Machine-learning estimates, not calculations

compound; space group; system; theory; binding energy (> 0 is attractive) for Lu_Hf (q = +1) + Zr_Hf (q = 0) ⇌ (Lu_Hf-Zr_Hf) (q = +1) [eV]
o-hafnium oxide; Pca2_1, no. 29; Lu-for-Hf substitution next to a Zr-for-Hf substitution; ML-estimated HSE06 hybrid DFT; 0.01